amorphous antimony-phosphorus-selenium (22 at.% Sb, 12 at.% P and 66 at.% Se) by ML-r2SCAN+rVV10 (remark: a learned potential made the glass) => formation energy -0.09 eV/atom